Q: What does ML-r2SCAN+rVV10 give for Sc₂ZrSe₃ [P3̄m1]?
A: The estimated band gap is 0.0 eV.